{"compound": "InPt2Ca2Ge3", "space_group": "Cm, no. 8", "method": "ML-DFT-r2SCAN", "plasma frequency [eV]": 4.28}